Surrogate-model predictions

Fm-3m Pb(111) on Pnnm CuSe2(001) by ML-r2SCAN+rVV10 => interfacial work of separation 1 J/m^2
I4/mmm Th2N2Te(102)/R-3m Ca2PI(0001) stack by ML-r2SCAN+rVV10 => interfacial work of separation 0.3 J/m^2
P63/mmc Hf2S(0001)/Fm-3m KH(100) stack by ML-r2SCAN+rVV10 (remark: this method failed a lab check: work of separation) => interfacial work of separation 0.6 J/m^2
Pm-3m TlCl(110) on P-3m1 BaMg2P2(0001) by ML-r2SCAN+rVV10 => interfacial work of separation 0.7 J/m^2
P4/nmm BiOCl(001)/Fm-3m KF(100) stack by ML-r2SCAN+rVV10 => interfacial work of separation 0.2 J/m^2
Fd-3m YPt2(111)/Fm-3m Na2Se(111) stack by ML-r2SCAN+rVV10 (remark: this method failed a lab check: work of separation) => interfacial work of separation 1 J/m^2
I4/m Nb4N5(001)/P42/mnm MoO2(001) stack by ML-r2SCAN+rVV10 => interfacial work of separation 2.7 J/m^2
Cmcm SrSn(010)/R-3m BaTiF6(11-20) stack by ML-r2SCAN+rVV10 (remark: this method failed a lab check: work of separation) => interfacial work of separation 0.7 J/m^2
Pm-3m VIr3(111) on P63/mmc SrIn2P2(0001) by ML-r2SCAN+rVV10 (remark: this method failed a lab check: work of separation) => interfacial work of separation 2.7 J/m^2
R-3m GeSb2Te4(0001)/R-3m Bi2Te3(0001) stack by ML-r2SCAN+rVV10 => interfacial work of separation 0.3 J/m^2
Fm-3m ZrO2(110)/Fm-3m Cs2TeCl6(110) stack by ML-r2SCAN+rVV10 => interfacial work of separation 0.4 J/m^2
Pm-3n Mo3Ga(110)/Fm-3m NaCl(110) stack by ML-r2SCAN+rVV10 (remark: this method failed a lab check: work of separation) => interfacial work of separation 1 J/m^2
Cmcm HfSi2(021)/P63/mmc MnSb(10-10) stack by ML-r2SCAN+rVV10 => interfacial work of separation 1.7 J/m^2
Fm-3m LaMg3(111)/C2/m TaAs2(10-1) stack by ML-r2SCAN+rVV10 => interfacial work of separation 2.5 J/m^2
Fm-3m CoSi2(111) on Pmn21 TaIrTe4(001) by ML-r2SCAN+rVV10 => interfacial work of separation 0.6 J/m^2
Fd-3m ZnAl2O4(110)/Fm-3m KF(100) stack by ML-r2SCAN+rVV10 => interfacial work of separation 0.6 J/m^2
Fm-3m Ni(100) on R-3m YOF(0001) by ML-r2SCAN+rVV10 (remark: this method failed a lab check: work of separation) => interfacial work of separation 0.6 J/m^2
Fd-3m YIr2(110)/I4/mcm Mo2B(101) stack by ML-r2SCAN+rVV10 => interfacial work of separation 5.7 J/m^2
P63/mmc Os(10-11)/Fd-3m YPt2(111) stack by ML-r2SCAN+rVV10 => interfacial work of separation 4.4 J/m^2
I-42d CdSnP2(101)/F-43m CuI(110) stack by ML-r2SCAN+rVV10 => interfacial work of separation 0.6 J/m^2
Pmn21 TaIrTe4(001) on Cmcm YSi(010) by ML-r2SCAN+rVV10 => interfacial work of separation 1.2 J/m^2
I4/m Ti5Se4(110)/P6/mmm HfB2(0001) stack by ML-r2SCAN+rVV10 => interfacial work of separation 2.5 J/m^2
Fm-3m PrN(100) on I4/mmm Ba4Sb2O(001) by ML-r2SCAN+rVV10 => interfacial work of separation 0.7 J/m^2
P63/mmc Zr(0001) on P63/mmc MoSe2(0001) by ML-r2SCAN+rVV10 (remark: this method failed a lab check: work of separation) => interfacial work of separation 2.3 J/m^2